Machine-learning estimates, not calculations

- B1 MgO, defect pair of a sodium-on-magnesium substitution and fluorine at an interstitial site: ML-estimated HSE association energy (energy cost of separating the pair) for (Na_Mg-F_i)^{+1} from Na_Mg^{0} + F_i^{+1} 0.91 eV